compound & symmetry & system & method & remark & result \\
\hline
K$_{2}$AsTe$_{2}$ & Pnma & substitutional C impurity at the As site & ML-HSE06 hybrid DFT & further charges may be stable & transition level above valence band (0/-1) 0.92 eV \\
Sr3SiO5 & P-43m & - & ML-r2SCAN meta-GGA & - & static dielectric constant 11.9 \\
amorphous 46.2Al$_{2}$O$_{3}$–24.8La$_{2}$O$_{3}$–29.1GeO$_{2}$ (mol%) & - & - & ML-HSE06 hybrid DFT & a learned potential made the glass & predicted gap with tail states 5.22 eV \\
amorphous 59SiO$_{2}$–41SrO (mol%) & - & - & ML-r2SCAN+rVV10 & a learned potential made the glass & density 3.39 g/cm³ \\
AcLa$_{3}$Zn$_{12}$P$_{12}$ & P6$_{3}$/m & - & ML-HSE06 hybrid DFT & - & predicted band gap 0.98 eV \\
KNa$_{3}$Cd$_{2}$H$_{12}$Os$_{2}$ & Cm & - & ML-r2SCAN meta-GGA & without LO-TO splitting & highest zone-center phonon frequency 2192 cm-1 \\
Li$_{6}$Ba$_{2}$ZnSi$_{3}$Se$_{12}$ & I$\bar{4}$ & - & ML-r2SCAN+rVV10 & - & shear modulus 18.2 GPa \\
CaPd$_{2}$PtO$_{6}$ & Cmmm & - & ML-r2SCAN meta-GGA & - & predicted band gap 0.00 eV \\